Estimates for ideal, clean interfaces

| Compound | Method | Remark | Result |
|---|---|---|---|
| I4/mcm Ta5Si3(101)/Cmcm Hf3AlN(001) stack | estimated r²SCAN+rVV10 | - | work of separation per unit area 4.25 J m⁻² |
| Sc(0001)/V-ended SrVO3(001) | estimated r²SCAN+rVV10 | this method has passed no lab check, and failed one on pairs that react | interface separation energy 3.62 J m⁻² |
| P-6m2 LiPd(10-11)/I-42d CuGaSe2(101) stack | estimated r²SCAN+rVV10 | this method failed a lab check: work of separation | work of separation per unit area 1.62 J m⁻² |
| R-3m CuRhO2(10-14)/F-43m InSb(110) stack | estimated r²SCAN+rVV10 | - | work of separation per unit area 1.73 J m⁻² |
| Pm-3n Mo3Ge(111) on Fm-3m K2PdCl6(111) | estimated r²SCAN+rVV10 | this method failed a lab check: work of separation | work of separation per unit area 2.3 J m⁻² |
| Im-3m Cr(110)/P21/c MoO2(100) stack | estimated r²SCAN+rVV10 | - | work of separation per unit area 3.15 J m⁻² |
| P6222 CrSi2(10-10) on P42/mnm MnO2(110) | estimated r²SCAN+rVV10 | - | work of separation per unit area 2.87 J m⁻² |
| Pm-3m HoMg(100)/Pnma TiB(101) stack | estimated r²SCAN+rVV10 | - | work of separation per unit area 3.32 J m⁻² |
| P6/mmm YCu5(0001) on Fm-3m ThP(100) | estimated r²SCAN+rVV10 | - | work of separation per unit area 2.17 J m⁻² |
| Hf(0001) on Nb-ended NbB2(0001) (aluminium diboride structure) | estimated r²SCAN+rVV10 | this method has passed no lab check, and failed one on pairs that react | interface separation energy 4.67 J m⁻² |
| Fm-3m Ir(100)/Pm-3m TlBr(110) stack | estimated r²SCAN+rVV10 | this method failed a lab check: work of separation | work of separation per unit area 1.31 J m⁻² |
| P-3m1 ZrTe2(0001) on Fm-3m Fe3Si(111) | estimated r²SCAN+rVV10 | - | work of separation per unit area 2.15 J m⁻² |